# Estimates from a network trained on simulations for possibly hypothetical materials

When BaHfF₆ in Cmme, no. 67 is calculated with ML-r2SCAN, the predicted smallest direct gap including spin–orbit coupling (SOC) is 7.78 eV.
We ran ML-HSE06 on KCa₂ReN₄ in Pmn2₁, no. 31 and found that its predicted smallest direct gap including spin–orbit coupling (SOC) is 3.94 eV.
We ran ML-HSE06 on RbUVO₆ in P2₁, no. 4 and found that its predicted smallest direct gap including spin–orbit coupling (SOC) is 3.65 eV.
We ran ML-r2SCAN+rVV10 on C₁₂H₁₂CdF₂N₂ in P-1, no. 2 and found that its predicted smallest direct gap including spin–orbit coupling (SOC) is 3.00 eV.
When Al₂Tl₄Ag₄HgS₁₀ in I-4, no. 82 is calculated with ML-HSE06, the predicted smallest direct gap including spin–orbit coupling (SOC) is 1.11 eV.
When C8H13ClN2O4Pd in P21/m is calculated with ML-r2SCAN, the predicted smallest direct gap including spin–orbit coupling (SOC) is 3.05 eV.
We ran ML-GW (G0W0 from r2SCAN) on Bi3(SeO6)(GaO3) in P63 and found that its predicted smallest direct gap including spin–orbit coupling (SOC) is 4.07 eV.
When BaPdP2O7 in P-1 is calculated with ML-HSE06, the predicted smallest direct gap including spin–orbit coupling (SOC) is 3.28 eV.
When CrTlBr2 in C2/m is calculated with ML-HSE06, the predicted smallest direct gap including spin–orbit coupling (SOC) is 2.00 eV.
When BiNb₇O₁₉ in P6₃22, no. 182 is calculated with ML-r2SCAN, the predicted smallest direct gap including spin–orbit coupling (SOC) is 2.73 eV.
We ran ML-r2SCAN on BaLaScTe₂O₅ in C2, no. 5 and found that its predicted smallest direct gap including spin–orbit coupling (SOC) is 0.86 eV.
When C₃H₆N₄O₅ in P2₁/c, no. 14 is calculated with ML-GW (G0W0 from r2SCAN), the predicted smallest direct gap including spin–orbit coupling (SOC) is 5.99 eV.